According to ML-DFT-HSE06, the (010) facet of RbYZnS3 (Cmcm, orthorhombic) (from the bulk band edges) has a valence band maximum below the vacuum level of 4.0 eV. At the ML-DFT-r2SCAN level, the (010) facet of Fe4Zr3O12 (Pc, monoclinic) (from the bulk band edges) shows a valence band maximum below the vacuum level of 6.6 eV.